Surrogate-model predictions

crystal & method & remark & work of separation [J/m²] \\
\hline
niobium(110) on Cu$_3$Al(100) & ML-r2SCAN+rVV10 & - & 3.83 \\
copper scandium oxide (10$\bar{1}$0) on strontium selenide (100) & ML-r2SCAN+rVV10 & - & 0.46 \\
BaNb$_4$O$_6$(001) on lithium iodide (100) & ML-r2SCAN+rVV10 & this method failed a lab check: work of separation & 0.79 \\
indium monotelluride (110) on tantalum diboride (10$\bar{1}$2) & ML-r2SCAN+rVV10 & - & 1.98 \\
BaAg$_5$(0001) on SrSn$_2$As$_2$(0001) & ML-r2SCAN+rVV10 & - & 0.93 \\
NbIr$_3$(110) on LaCuO$_3$(11$\bar{2}$0) & ML-r2SCAN+rVV10 & - & 4.23 \\
holmium(0001) on tristrontium silicate (101) & ML-r2SCAN+rVV10 & this method failed a lab check: work of separation & 1.92 \\
CoPt(001) on PdCu$_3$(110) & ML-r2SCAN+rVV10 & - & 3.77 \\
tetrapalladium sulfide (001) on aluminum(111) & ML-r2SCAN+rVV10 & - & 4.16 \\
C2/m BaBiO3(111) on F-43m CdSe(110) & ML-r2SCAN+rVV10 & - & 0.83 \\
calcium zirconate (010) on SrMg$_2$Bi$_2$(0001) & ML-r2SCAN+rVV10 & - & 1.26 \\
aluminum(111) on Ca$_3$SnO(100) & ML-r2SCAN+rVV10 & this method failed a lab check: work of separation & 1.04 \\
TiN(001) on Sc-ended ScB2(11−21) (aluminium diboride structure) & ML-r2SCAN+rVV10 & this method has passed no lab check, and failed one on pairs that react & 1.35 \\
PdHg(101) on zinc fluoride (110) & ML-r2SCAN+rVV10 & this method failed a lab check: work of separation & 0.54 \\
cubic carbon(110) on Cu$_2$CdSiTe$_4$(110) & ML-r2SCAN+rVV10 & - & 1.69 \\
tantalum dioxide (101) on AlGaN$_2$(100) [wurtzite (11-20)] & ML-r2SCAN+rVV10 & this method failed a lab check: work of separation & 3.15 \\